- a-Si<sub>0.64</sub>B<sub>0.31</sub>Ge<sub>0.05</sub>O<sub>1.85</sub>: ML-r²SCAN+rVV10 (remark: a learned potential made the glass) material density 2.17 g cm⁻³
- a-Zn<sub>0.36</sub>Sn<sub>0.24</sub>In<sub>0.24</sub>Zr<sub>0.16</sub>O<sub>1.52</sub>: ML-r²SCAN+rVV10 (remark: a learned potential made the glass) material density 6.19 g cm⁻³
- amorphous silicon lanthanum aluminum oxynitride (La/(Si+La+Al) = 0.2, Al/(Si+La+Al) = 0.15, N/(N+O) = 0.14): ML-r²SCAN+rVV10 (remark: a learned potential made the glass) material density 3.50 g cm⁻³
- a-Te<sub>0.82</sub>In<sub>0.18</sub>: ML-r²SCAN+rVV10 (remark: a learned potential made the glass) material density 5.77 g cm⁻³
- a-Sr<sub>0.8</sub>W<sub>0.12</sub>Si<sub>0.08</sub>O<sub>1.32</sub>: ML-r²SCAN+rVV10 (remark: a learned potential made the glass) material density 4.80 g cm⁻³
- a-SnGaInO<sub>x</sub> (Sn:Ga:In = 76:12:12): ML-r²SCAN+rVV10 (remark: a learned potential made the glass) material density 6.51 g cm⁻³
- a-Ta<sub>0.49</sub>Si<sub>0.35</sub>Zr<sub>0.1</sub>Hf<sub>0.06</sub>O<sub>2.25</sub>: ML-r²SCAN+rVV10 (remark: a learned potential made the glass) material density 5.58 g cm⁻³
- amorphous barium lanthanum oxynitride (La/(Ba+La) = 0.38, N/(N+O) = 0.53): ML-r²SCAN+rVV10 (remark: a learned potential made the glass) material density 5.45 g cm⁻³
- a-Al<sub>0.55</sub>Zr<sub>0.26</sub>Y<sub>0.19</sub>O<sub>1.63</sub>: ML-r²SCAN+rVV10 (remark: a learned potential made the glass) material density 4.28 g cm⁻³
- amorphous silicon boron oxynitride (B/(Si+B) = 0.14, N/(N+O) = 0.37): ML-r²SCAN+rVV10 (remark: a learned potential made the glass) material density 2.47 g cm⁻³
- a-Ga<sub>0.4</sub>Y<sub>0.27</sub>Ti<sub>0.18</sub>Hf<sub>0.15</sub>O<sub>1.66</sub>: ML-r²SCAN+rVV10 (remark: a learned potential made the glass) material density 5.73 g cm⁻³
- amorphous hafnium lanthanum aluminum silicon oxynitride (La/(Hf+La+Al+Si) = 0.26, Al/(Hf+La+Al+Si) = 0.13, Si/(Hf+La+Al+Si) = 0.11, N/(N+O) = 0.45): ML-r²SCAN+rVV10 (remark: a learned potential made the glass) material density 7.46 g cm⁻³